# Neural-network predictions for possibly hypothetical materials (not calculations)

Nb2 O9 Se1 Th1 (Pbcm) | ML-r²SCAN | hole effective mass 4.8 m_0
Ga1 In1 O6 Te1 (P312) | ML-r2SCAN+rVV10, averaged at 300 K | mean hole effective mass m_h* 4.9 m_0
Ba2CaUS6 (P21/c) | ML-r2SCAN+rVV10 | hole effective mass 2.72 m_0
Ag1 F6 Sr1 Tl1 (P42nm) | ML-r²SCAN | hole effective mass 6.4 m_0